Predictions of a model fitted to DFT for known or invented materials (not calculations).

1. CuCsPTeSe2 (No. 14): ML-r2SCANh (remark: without LO-TO splitting) maximum zone-center phonon frequency (no LO-TO splitting) 472 cm^-1
2. (103) SnIr2Y2 surface (No. 71): ML-r2SCAN WF 3.6 eV